compound  space group  system  functional  result
ScZr2As  No. 63  (001) surface plane  ML-RPBE  RPBE ΔE_ads(*H) -1.15 eV
Al2Zn3Fe6Sb3  No. 65  (221) surface plane  ML-r2SCAN  DFT-r2SCAN adsorption energy of atomic sulfur -1.84 eV
Cs3Pt7Si2  R-3m  (10-17) surface  an ML model of the study of adsorption in HSE06+D4 (starting from r²SCAN's structures)  ΔE_ads of Cl (HSE06-D4) -1.98 eV
Nb2NiAu2  P4/mbm  (201) surface  an ML model of the study of adsorption in HSE06+D4 (starting from r²SCAN's structures)  ΔE_ads of O (HSE06-D4) -2.04 eV
Cu2NiGe3  Amm2  (122) surface  ML-r2SCAN  DFT-r2SCAN adsorption energy of atomic fluorine -0.67 eV
Y20Pa3TiZrIn15C32  Cm  (110) surface  ML-RPBE  RPBE ΔE_ads(*O) -1.57 eV
Ti4InGeCN  P63/mmc  (10-10) surface  an ML model of the study of adsorption in HSE06+D4 (starting from r²SCAN's structures)  ΔE_ads of H (HSE06-D4) -0.35 eV
YCo3B2  P6/mmm  (30-31) surface  an ML model of the study of adsorption in HSE06 (starting from r²SCAN's structures)  ΔE_O* (HSE06) -1.92 eV